formula & space group & method & result \\
\hline
film of orthorhombic Ge$_2$ON$_2$(100) on cubic SrCl$_2$(111) & - & ML-r²SCAN+rVV10 with HSE06 band edges & conduction band step from SrCl$_2$ to Ge$_2$ON$_2$ -2.1 eV \\
Zn$_2$Sr$_2$Sb$_2$O & P6$_3$/mmc, no. 194 & ML-r²SCAN & F$_{vib}$(600 K) -179 meV/atom \\
PdCoCaSi$_2$ & I$\bar{4}$m2, no. 119 & ML-r²SCAN & ρ$_0$ × λ 18 ×10⁻¹⁶ Ω m² \\
MnCu$_2$TeS$_4$ & Fmmm, no. 69 & ML-r²SCAN & spin polarisation of the current 25 % \\
EuSr$_8$NaSb$_5$Cl$_5$ & I$\bar{4}$, no. 82 & ML-r²SCAN+rVV10 and HSE06 & ionic permittivity 7 \\
BeCd$_2$MgTe$_4$ & I$\bar{4}$, no. 82 & ML-r²SCAN & longitudinal piezoelectric e constant maximised over direction 0.1 C m⁻² \\
Gd2Zr2Zn17Pd17 & R-3m & ML-r²SCAN & interband part of Im ε(ω) at a photon energy of 5 eV 6.4 \\
Y2Rh4CuIn3 & P-4m2 & ML-r²SCAN & elastic stiffness constant C$_{12}$ 102 GPa \\
cubic RbCl(110) grown on chalcopyrite AgGaTe$_2$(101), coincidence cell 2 & - & ML-r²SCAN+rVV10 & interfacial dipole -1.2 eV \\
PbNiDy & P$\bar{6}$2m, no. 189 & ML-r²SCAN & F$_{vib}$(298 K) -55 meV/atom \\
In$_2$Sr$_3$O$_5$Te & P4/mmm, no. 123 & ML-r²SCAN & r²SCAN energy gap without spin-orbit interaction 0.5 eV \\
WZn$_3$O$_6$ & R3, no. 146 & ML-r²SCAN+SOC & r2SCAN-calculated gap including spin-orbit effects 2.8 eV \\